Estimates, from a fitted model

The ML-estimated refractive index n of CaTiCuH2O5 (P2_1/c) equals 2.05.